Crystal	Space group	Functional	Formation energy [eV per atom]
calcium cyanamide	R-3m, rhombohedral	ML-r2SCAN meta-GGA	-1.03
Zr5Ta3TiN13 (zirconium tantalum titanium nitride)	C2/c, monoclinic	ML-r2SCAN meta-GGA	-1.56
Co6Cu3Ge2Sb3Sr9	P21/m, monoclinic	ML-r2SCAN meta-GGA	-0.40
RbBeMnF5	C2/c	ML-r²SCAN+U+rVV10	-3.25